Calculated results with some random noise added

wurtzite gallium mononitride (P6_3mc, #186), calcium-indium pair (Ca_{Ga}–In_{Ga}); approximate DFT-HSE06; pairing energy (positive means attraction) for neutral defects 0.09 eV
diamond cubic elemental silicon (Fd-3m, #227), indium-tin pair (In_{Si}–Sn_{Si}); approximate DFT-HSE06; pairing energy (positive means attraction) for EF at the CBM -0.29 eV
m-hafnium dioxide, sulfur-fluorine pair (S_{O}–F_{i}); approximate DFT-HSE06 (remark: S_O–F_i(+5) can rearrange into a lower defect; the host may rearrange around S_O–F_i(+5); S_O–F_i(+5) may not be converged; S_O–F_i can rearrange into a lower defect; the host may rearrange around S_O(+6); S_O(+6) may not be converged; F_i can rearrange into a lower defect); pairing energy (positive means attraction) for S_{O}⁺⁶ + F_{i}⁻¹ → (S_{O}–F_{i})⁺⁵ 2.99 eV
zinc blende gallium monophosphide, vacancy-vacancy pair (Va_{Ga}–Va_{P}); approximate DFT-HSE06 (remark: v_Ga can rearrange into a lower defect; v_P can rearrange into a lower defect); pairing energy (positive means attraction) for EF at the VBM 2.16 eV
rutile tin(IV) oxide, antimony-tantalum pair (Sb_{Sn}–Ta_{Sn}); approximate DFT-HSE06; pairing energy (positive means attraction) for Sb_{Sn}⁺¹ + Ta_{Sn}⁺¹ → (Sb_{Sn}–Ta_{Sn})⁺² -0.15 eV
4H-SiC (P63mc), Mg on Si's site next to Mg on Si's site; approximate DFT-HSE06 (remark: Mg_Si–Mg_Si can rearrange into a lower defect); pairing energy (positive means attraction) for neutral defects 0.37 eV
monoclinic ZrO2 (P21/c), Nb on Zr's site next to Si on Zr's site; approximate DFT-HSE06; pairing energy (positive means attraction) for Nb_{Zr}⁺¹ + Si_{Zr}⁰ → (Nb_{Zr}–Si_{Zr})⁺¹ 0.66 eV
orthorhombic disilicon dinitride oxide, arsenic diffusing interstitially, charge state +1; approximate DFT-HSE06 (remark: At the highest saddle the closed shell isn't the lowest electronic state; If the spin changes on the way, to 2 unpaired electrons, the barrier in r2SCAN could be as low as 0.53 eV; If the spin changes on the way, to 2 unpaired electrons, the barrier in HSE06 could be as low as 0.58 eV); migration barrier Em in the [0 0 1] direction 0.82 eV
w-aluminium nitride, nitrogen interstitial; approximate DFT-HSE06; (+2/+3) defect level above the top of the valence band -0.15 eV
β-gallia, vacancy-hydrogen pair (Va_{Ga}–H_{i}); approximate DFT-HSE06 (remark: the host may rearrange around v_Ga–H_i(+1); v_Ga–H_i can rearrange into a lower defect); (-1/+1) defect level below the bottom of the conduction band 2.1 eV
WC-type tantalum(III) nitride, vacancy-mediated vanadium diffusion on the tantalum sublattice; approximate DFT-r2SCAN; migration energy for two-dimensional diffusion in the (0 0 1) plane 3.26 eV
bcc wolfram, carbon diffusing interstitially; approximate DFT-r2SCAN; 3D migration energy barrier Em 1.34 eV
θ-aluminium oxide, zinc diffusing interstitially, charge state +2; approximate DFT-r2SCAN; migration barrier Em in the [0 1 0] direction 0.76 eV
MgO (Fm-3m), Ga on Mg's site next to Li on Mg's site; approximate DFT-HSE06; (0/+1) defect level above the top of the valence band 0.56 eV
β-trisilicon tetranitride, phosphorus diffusing interstitially, charge state -1; approximate DFT-r2SCAN; migration barrier Em in the [0 0 1] direction 0.5 eV
alpha-quartz SiO2 (P3221), Al on Si's site next to B on Si's site; approximate DFT-HSE06 (remark: the host may rearrange around Al_Si–B_Si(0)); pairing energy (positive means attraction) for Al_{Si}⁰ + B_{Si}⁰ → (Al_{Si}–B_{Si})⁰ 1.4 eV